Neural-network predictions for known or invented materials:

Sn5Te3 (P6/mmm), (11-22) surface by ML-r²SCAN -> electron work function 4.21 eV
AgLiGeF₆ (P-31c) by ML-HSE06 -> predicted band gap E_g 4.70 eV